Please note that all values here are machine-learned estimates of the indicated method's results, not actual calculations or measurements. Some random noise has been added.

If you need the association energy (neutral pair from neutral constituents, positive means attraction) for a Na interstitial neighboring a H interstitial in quartz-type GeO2, surrogate hybrid DFT (HSE06) gives 1.5 eV.
With the surrogate DFT (r2SCAN) functional, the energy of segregation (dopant at the optimal interface site minus dopant in the semiconductor) for a single N atom replacing Si in the interfacial region of Hf3Si2/Si(111) (remark: an idealized interface) works out to -2.7 eV.
For the complex binding energy for neutral defects (energy cost of separating the pair) for La on Zn's site next to Y on Zn's site in wurtzite ZnO (P63mc), the surrogate hybrid DFT (HSE06) value is 0.41 eV.
At the surrogate DFT (r2SCAN) level, the bulk-to-interface transfer energy (dopant energy at the best interface site minus that in the semiconductor) for Cr at an interstitial site at the interface of SiGe3(001) with an overlayer of amorphous Hf0.7Ga0.3O1.85 (remark: an idealized interface; a learned potential made the glass) is about -0.6 eV.
Evaluating the interfacial dopant segregation energy for a substitutional S atom placed at the HfRu-on-Si(110) interface (remark: an idealized interface) with surrogate DFT (r2SCAN) gives -2.3 eV.
